Approximate values: calculated results with some random noise added.

The approximate r²SCAN (VASP, relaxed) functional places the shift of the electron barrier for C for Si in the film (site 11, with 7 Ti and 2 Si as neighbours) at a contact of amorphous Ti0.50Si0.50 on Si, sample 7 at about 0.0 eV.
In approximate r²SCAN (Ansatz, unrelaxed, k points: 2), the shift of the electron barrier associated with silicon contacted by amorphous Ti0.50Si0.50 (sample 11) with Al in place of Si at site 1 of plane 3 (4 neighboring Si atoms) is 0.28 eV.
Estimated shift of the electron barrier for the S-doped a-Ti0.50Si0.50/Si contact (wide sample 10, dopant on Si site 8 in the film, next to 5 Ti + 4 Si) (approximate r²SCAN (VASP, relaxed, k points: 3)): 0.01 eV.
For the shift of the electron barrier for substitutional Ga on Si site 1 (4 Ti and 3 Si neighbors) in the film of the amorphous Ti0.50Si0.50/Si contact (sample 3), the approximate HSE06 + spin-orbit coupling value is about 0.06 eV.
The shift of the electron barrier obtained with approximate r²SCAN (Ansatz, on VASP's structure) for substitutional B on Si site 1 (1 Ti and 4 Si neighbors) in layer 2 of the a-Ti0.50Si0.50/Si interface (sample 11) is 0.03 eV.
For reference, the approximate HSE06 + spin-orbit coupling shift of the electron barrier for Sb for Si in plane 2 (site 1, with 4 Si as neighbours) at a contact of amorphous Ti0.50Si0.50 on Si, sample 1 is about 0.02 eV.
Result for substitutional B on Ge site 6 (7 Ti and 1 Ge neighbors) in the film of the amorphous Ti0.50Ge0.50/Ge contact (sample 1), approximate r²SCAN (VASP, relaxed) level, shift of the electron barrier: about 0.06 eV.
[approximate HSE06 + spin-orbit coupling] The shift of the electron barrier for P_Si at the a-Ti0.62(Si,Ge)0.38/Si0.5Ge0.5 contact (sample 1, plane 4, site 1, neighbours: 2 Ge, 2 Si) is -0.94 eV.
In this work, the shift of the electron barrier for silicon contacted by amorphous Co0.50Si0.50 (sample 2) with P in place of Si at site 3 of plane 3 (4 neighboring Si atoms) at the approximate r²SCAN (Ansatz, on VASP's structure) level is -0.55 eV.
The value we adopt for the approximate r²SCAN (VASP, relaxed) shift of the electron barrier of Sn for Si in the film (site 10, with 6 Ti and 3 Si as neighbours) at a contact of amorphous Ti0.50Si0.50 on Si, sample 14 is about -0.1 eV.
For In_Si at the a-Ti0.50(Si,Ge)0.50/Si0.5Ge0.5 contact (sample 3, plane 3, site 1, neighbours: 2 Ge, 2 Si), the shift of the electron barrier at the approximate r²SCAN (VASP, relaxed) level of theory is 0.14 eV.
The approximate HSE06 + spin-orbit coupling number for the shift of the electron barrier of silicon contacted by amorphous Ti0.50Si0.50 (sample 14) with As in place of Si at site 1 of plane 2 (4 neighboring Si atoms) is about -0.11 eV.
The short answer is that the approximate HSE06 (VASP, unrelaxed) shift of the electron barrier for Al_i in the a-Ti0.50Si0.50 layer of a contact to Si (site 1, coordination 2 Ti + 6 Si, wide sample #3) is 0.07 eV.
This section concerns substitutional S on Ge site 7 (4 Ti and 1 Ge neighbors) in the film of the amorphous Ti0.50Ge0.50/Ge contact (sample 2), whose shift of the electron barrier in approximate r²SCAN (VASP, relaxed, k points: 4) is -0.08 eV.
